# Learned estimates of DFT results (not simulated directly)

trigonal CsNa₂AmV₂O₈ [P3̄m1] was studied in ML-r2SCAN, where its mh* (DOS) equals 14.1 m_0.